Machine-learning estimates, not calculations

Crystal & Symmetry & System & Functional & Result \\
\hline
zinc-blende GaSb & F-43m & Be on Ga's site next to Ta on Ga's site & ML-predicted HSE06 & binding energy of the complex ($\mathrm{Be_{Ga}}$′ + $\mathrm{Ta_{Ga}}^{×}$ → ($\mathrm{Be_{Ga}}$-$\mathrm{Ta_{Ga}}$)′, > 0 is attractive) 0.03 eV \\
β-gallium sesquioxide & - & selenium dopant on an oxygen site adjacent to an antimony dopant on a gallium site ($\mathrm{Se_{O}}$–$\mathrm{Sb_{Ga}}$) & estimated HSE06 & binding energy of the complex ($\mathrm{Sb_{Ga}}^{••}$ + $\mathrm{Se_{O}}^{••}$ → ($\mathrm{Sb_{Ga}}$-$\mathrm{Se_{O}}$)$^{••••}$, > 0 is attractive) -1.27 eV \\
α-quartz SiO2 & P3221 & Fe on Si's site next to interstitial Li & surrogate HSE06 & binding energy of the complex ($\mathrm{Fe_{Si}}$′ + $\mathrm{Li_{i}}^{•}$ → ($\mathrm{Fe_{Si}}$-$\mathrm{Li_{i}}$)$^{×}$, > 0 is attractive) 1.31 eV \\
cubic ZnTe & - & B on Zn's site next to In on Zn's site & estimated HSE06 & binding energy of the complex (neutral defects, > 0 is attractive) 0.92 eV \\